# Predictions of a model fitted to DFT for known or invented materials

[ML-r²SCAN with hybrid band edges] a-Tb0.7Ba0.3O0.98N0.25 on a GaN substrate (remark: a learned potential made the glass; this method failed a lab check; 4f levels left out): electron tunneling barrier = 0.77 eV
[ML-DFT-r2SCAN] Rh6RuMg in P4/mmm, no. 123: enthalpy of formation = -0.11 eV/atom
[ML-HSE06+D3] Li2SiB3 in R-3m, no. 166: predicted band gap = 1.77 eV
[ML-DFT-r2SCAN] Th2Y(0001) surface in P-3m1, no. 164: work function = 3.45 eV
[ML-r²SCAN+rVV10] V(110) on YF3(010) (β-YF3 structure) (remark: this method failed a lab check): interfacial cleavage energy = 0.73 J/m²
[ML-DFT-r2SCAN] a-SiO2 with a CuZr overlayer (remark: a learned potential made the glass; this method failed a lab check): EWF = 3.79 eV
[ML-DFT-HSE06] Mn2CoSiO4 in I4cm, no. 108: predicted band gap = 1.65 eV
[ML-r²SCAN+rVV10] ordered Sn0.125Ge0.875S in R3m, no. 160, neutral V_S, S-rich: energy of formation = 2.19 eV
[ML-r²SCAN+rVV10 with HSE06 band edges] Mo (110) bonded to 4H-structured SiC (11−20): Schottky barrier to the conduction band = 1.40 eV
[ML-DFT-r2SCAN] melt-quenched amorphous 80.2Al2O3-19.8BaO (mol%) (remark: a learned potential made the glass): εs = 9.0
[ML-DFT-HSE06] IrMnCa2O6 in C2/m, no. 12 (remark: without LO-TO splitting): maximum zone-center phonon frequency (no LO-TO splitting) = 732 cm⁻¹
[ML-DFT-r2SCAN] ordered LaPtGe0.5Si0.5(10-16) surface in P-6m2, no. 187: γ_surf = 1.16 J/m²
[ML-r²SCAN+rVV10] ordered InAs0.2P0.8 in P-1, no. 2: electron effective mass = 0.076 m0
[ML-r²SCAN+rVV10] amorphous Ta77P19Al4 oxide (remark: a learned potential made the glass): density (d) = 6.28 g/cm^3
[ML-DFT-r2SCAN] ordered HfSn0.75Ge0.25Te in Pmm2, no. 25: rigidity modulus = 47.9 GPa
[ML-DFT-r2SCAN] BiYTeSeO in P1, no. 1: optical permittivity ε_opt = 11.1
[ML-DFT-r2SCAN] AuTh2MgAs3Te in C2, no. 5: enthalpy of formation = -1.11 eV/atom
[an ML model of a dielectric-dependent hybrid + spin-orbit coupling] β-Al0.5In0.5GaO3/β-AlIn0.5Ga0.5O3 heterojunction, pseudomorphic on β-Sc2O3(001) (remark: this method failed a lab check): valence band discontinuity ΔEv (positive if higher in β-Al0.5In0.5GaO3) = 0.22 eV
[ML-r²SCAN+rVV10] C2/m CuAl(11-2) on Fd-3m MgAl2O4(110) (remark: this method failed a lab check): work of separation (WoS) = 1.51 J/m²
[ML-r²SCAN with hybrid band edges] a-Hf0.9La0.1O1.95 on a Ge substrate (remark: a learned potential made the glass; this method failed a lab check): electron tunneling barrier = 2.74 eV
[ML-DFT-r2SCAN] In4Pt2PdBa(0001) surface in R-3m, no. 166: ΔE_ads(COOH) at the r²SCAN level = -1.49 eV
[ML-r²SCAN with hybrid band edges] amorphous La0.8Sm0.2O1.5 on GaN (remark: a learned potential made the glass; this method failed a lab check; 4f levels left out): electron tunneling barrier = 1.61 eV
[ML-r²SCAN+rVV10] film of ferroelectric orthorhombic HfO2 (100) on antifluorite Na2Te (111) (remark: this method failed a lab check): work of separation (WoS) = 0.51 J/m²
[ML-r²SCAN with hybrid band edges] a-La0.8Nb0.2O1.7 on an InGaAs2 substrate (remark: a learned potential made the glass; this method failed a lab check): electron tunneling barrier = 2.69 eV